Properties predicted by machine learning for known or invented materials (not calculations).

CrSi [P213] | ML-DFT (r2SCAN) | orientation-averaged linear expansion coefficient α(300 K) 9.8 ×10⁻⁶ K⁻¹
amorphous Al48Si38B14 oxide | ML-r2SCAN+rVV10 (remark: a learned potential made the glass) | mass density ρm 2.52 g/cm^3